Throughout this document, values are a machine-learned model's estimates of what the named functional would produce, not calculations or measurements. Some random noise has been added.

For an extra Ag atom between lattice sites placed at the YGe (CrB type)-on-SiGe(110) interface (remark: an idealized interface), estimated r2SCAN meta-GGA gives the best-site segregation energy as about -1.34 eV.
For the Ga_Ge substitutional defect at the interface that Ge(110) forms with HfSi (remark: an idealized interface), the minimum segregation energy (interface minus semiconductor interior, at the most favourable site) at the estimated r2SCAN meta-GGA level of theory is about -0.77 eV.
Estimated HSE06 hybrid DFT E$_b$ (isolated defects minus complex) for neutral pair from neutral constituents for a boron–sodium defect pair (B$_\text{i}$–Na$_\text{Cu}$) in cuprous oxide (Cu$_2$O) (#224): 1.0 eV.
For a system consisting of Br on Si's site next to In on Ge's site in zinc-blende SiGe (F-43m, an ordered alloy), the estimated HSE06 hybrid DFT binding energy of the complex (neutral pair from neutral constituents, energy released on pairing) is 1.89 eV.
The estimated HSE06 hybrid DFT value of the binding energy (positive if they attract) (between neutral defects) for the Pd_i–Be_Ge center in zinc-blende SiGe (ordered alloy structure) is 1.5 eV.
We report the estimated r2SCAN meta-GGA relaxed separation work (lower of the values for leaving the impurity on the film or on the substrate) for the La(111)-on-Ti2N(101) interface carrying 8.8 F atoms per square nanometre (remark: not checked against measurements) as 1.22 J/m².
Note that the estimated r2SCAN+rVV10 separation energy per unit area (after relaxation, impurity kept on the side that minimizes the energy) for an overlayer of Ta(110) on C-terminated Ti3AlC(111) with an amount of Mg equivalent to 1/2 ML at the buried interface (remark: this method has passed no lab check, and failed one on pairs that react) is 2.4 J/m².
For interstitial Ni at the interface between alpha-FeSi2 and Si(100) (remark: an idealized interface), estimated r2SCAN meta-GGA gives the segregation energy (final minus initial energy as the dopant leaves the semiconductor interior for the best interface site) as -1.65 eV.
With exchange and correlation described by estimated HSE06 hybrid DFT, the complex binding energy (sum of the two neutral formation energies minus that of the neutral pair) for the Fe adatom captured by a vacant S site in single-layer MoS2 is 2.4 eV.
System: a single Sn atom replacing Si at the Si(111) face beneath a layer of VGe2 (remark: an idealized interface); functional: estimated r2SCAN meta-GGA; dopant segregation energy (best interface site relative to the semiconductor interior, negative if the interface is preferred): about -0.7 eV.
For the Mg-on-Si substitution at the junction of TiAl and Si(110) (remark: an idealized interface), the interfacial dopant segregation energy expected from estimated r2SCAN meta-GGA is -3.1 eV.
Next is the defect in elemental silicon made by adding a single Fe interstitial to the vacancy-centred Ge4V cluster, where estimated HSE06 hybrid DFT puts the capture energy (drop in energy on adding one neutral interstitial to the neutral cluster) at 3.2 eV.
